We used a machine-learned model to estimate what the named method would give for every value below; these are not calculations or measurements. Some random noise has been added.

Modelling the S$_{Si}$-Ge$_{Si}$ associate in diamond cubic elemental silicon (Fd$\bar{3}$m, #227) with ML-estimated DFT-HSE06, one finds that the binding energy (positive if they attract) (between neutral defects) is 0.5 eV.
According to ML-estimated DFT-HSE06, the binding energy of the complex (neutral pair from neutral constituents, energy released on pairing) for the sodium-tungsten pair (Na(Ge)–W(Ge)) in α-germanium equals 1.77 eV.
Question: For substitutional strontium adjacent to a sodium interstitial (Sr_Si–Na_i) in silicon-I, what is the E_bind for neutral defects (energy cost of separating the pair) in ML-estimated DFT-HSE06? Answer: 2.31 eV.
The ML-estimated DFT-HSE06 data give the pair binding energy for neutral defects (isolated defects minus complex) for F on Si's site next to interstitial W in zinc-blende SiGe (F-43m, an ordered alloy) as about 2.41 eV.
For the Cr interstitial attached to the vacancy-dopant cluster Bi2V in diamond-cubic Ge (#227), the trap binding energy (last interstitial only, all species neutral, positive if trapped) expected from ML-estimated DFT-HSE06 is 1.9 eV.
With the ML-estimated DFT-HSE06 functional, the E$_b$ (neutral defects, positive if bound) for a defect pair of a Sn dopant on a Ge site and interstitial Na in zincblende SiGe (ordered alloy structure) works out to about 0.3 eV.
Within the ML-estimated DFT-HSE06 approximation, the pair binding energy (neutral pair from neutral constituents, isolated defects minus complex) for the H_{Ge}–O_{Si} pair in zinc-blende Si₀.₅Ge₀.₅ (ordered alloy phase) takes the value 2.4 eV.
The predicted association energy (neutral defects, positive = bound) for the Zr–Al complex (Zr_{i}–Al_{Ge}) in germanium, using ML-estimated DFT-HSE06, is 1.56 eV.
Estimated pair binding energy for neutral pair from neutral constituents (positive means attraction) for a N–Ni defect pair (Nᵢ–Niᵢ) in zinc-blende Si₀.₅Ge₀.₅ (an ordered alloy) (ML-estimated DFT-HSE06): 2.0 eV.
